Estimates, from a fitted model

Correction: the ML-estimated direct energy gap of ZrZnN2 is 3.10 electronvolts.
Correction: the ML-estimated direct energy gap of Zn3Pd0.006Pt0.014O is 1.34 electronvolts.